Predictions of a model fitted to DFT for known or invented materials (not first-principles results)

Formula; Symmetry; Case; Theory; Remark; Donor ionization energy (0/1+) [eV]
orthorhombic Hf₂Al₂Ca₂O₉; Pbcn, No. 60; substitutional N impurity at the O site (N_O); ML-r2SCAN with HSE06 band edges; further charges may be stable; 5.23
tetragonal GeS₂; I4₁/acd, No. 142; antisite S on the Ge sublattice (S_Ge); ML-r2SCAN+rVV10 with HSE06 band edges; further charges may be stable; 2.29
monoclinic TiAs₂O₇; C2/c, No. 15; substitutional Mo impurity at the As site (Mo_As); ML-r2SCAN with HSE06 band edges; further charges may be stable; 0.91
triclinic RbZn₂HP₂O₈; P-1, No. 2; substitutional C impurity at the O site (C_O); ML-hybrid DFT (HSE06); further charges may be stable; 3.05
tetragonal MgBa₄K₄H₆F₈; I4/mmm, No. 139; antisite Ba on the K sublattice (Ba_K); ML-r2SCAN with HSE06 band edges; further charges may be stable; 0.31
Cs3IO5; Cmcm; S on O's site; ML-DD-RSH-CAM; further charges may be stable; 2.97
orthorhombic MgCaB₁₄; Imma, No. 74; H in an interstitial position (Hᵢ); ML-DD-RSH-CAM; further charges may be stable; 0.00
As2S3; P-1; interstitial H; ML-hybrid DFT (HSE06); further charges may be stable; 1.26
tetragonal In₂La₂CaO₇; P4₂/mnm, No. 136; La vacancy (V_La); ML-r2SCAN with HSE06 band edges; further charges may be stable; 3.55
rhombohedral BaZr₄As₆O₂₄; R-3, No. 148; antisite Zr on the Ba sublattice (Zr_Ba); ML-DD-RSH-CAM; further charges may be stable; 3.19
monoclinic Sr₃P₆O₆N₈; P2₁/m, No. 11; substitutional Be impurity at the N site (Be_N); ML-r2SCAN with HSE06 band edges; further charges may be stable; 3.90
Zn3Al2Se6; R3; Se on Al's site; ML-r2SCAN+rVV10 with HSE06 band edges; further charges may be stable; 2.03
BaSnS3; Pnma; Sb on Sn's site; ML-r2SCAN+rVV10 with HSE06 band edges; further charges may be stable; 0.66
monoclinic GaCdCuS₃; Cm, No. 8; substitutional Ge impurity at the Ga site (Ge_Ga); ML-r2SCAN with HSE06 band edges; further charges may be stable; 0.26
triclinic La₂Si₂O₇; P-1, No. 2; substitutional Zr impurity at the La site (Zr_La); ML-hybrid DFT (HSE06); further charges may be stable; 1.90
rhombohedral ordered BaTe₀.₂S₀.₈; R-3m, No. 166; antisite Ba on the Te sublattice (Ba_Te); ML-r2SCAN+rVV10 with HSE06 band edges; further charges may be stable; 0.17
orthorhombic VMg₂N₃; Cmc2₁, No. 36; substitutional Al impurity at the Mg site (Al_Mg); ML-r2SCAN with HSE06 band edges; further charges may be stable; 0.51
orthorhombic ordered Mg₀.₅Zn₀.₅Te; Pna2₁, No. 33; native Te interstitial (Teᵢ); ML-r2SCAN with HSE06 band edges; further charges may be stable; 2.48
Zn2YbNbO6; Pc; Fe on Nb's site; ML-r2SCAN with HSE06 band edges; further charges may be stable; 3.35
In2AsP; I-42d; O on As's site; ML-r2SCAN+rVV10 with HSE06 band edges; further charges may be stable; 0.02
orthorhombic VZn₂N₃; Cmc2₁, No. 36; antisite vanadium on the Zn sublattice; ML-DD-RSH-CAM; further charges may be stable; 0.27
Hf3ZrO8; P-1; Nb on Hf's site; ML-DD-RSH-CAM; further charges may be stable; 2.28
tetragonal In₂CuPS₂; I-4m2, No. 119; substitutional Mg impurity at the Cu site (Mg_Cu); ML-r2SCAN with HSE06 band edges; further charges may be stable; 0.01
orthorhombic DyKTe₂; P2₁2₁2₁, No. 19; substitutional F impurity at the Te site (F_Te); ML-hybrid DFT (HSE06); "further charges may be stable; 4f levels left out"; 0.03